Surrogate-model predictions

polar orthorhombic HfO2, I_O substitutional defect adjacent to the V_O defect; ML-estimated HSE06 (remark: shallow levels aren't counted); +5/+3 level relative to the VBM: 0.64 eV
3C-SiC, interstitial hydrogen beside a germanium atom occupying a silicon site; ML-predicted HSE06 (remark: shallow levels aren't counted); +1/-1 charge-state transition energy above the VBM: 1.85 eV
α-Al2O3 (space group R-3c), nearest-neighbor pair of a Mn interstitial and P on the Al site; ML-estimated HSE06; binding energy (positive if they attract) (P_Al(0) + Mn_i(0) → P_Al–Mn_i(0)): 2.05 eV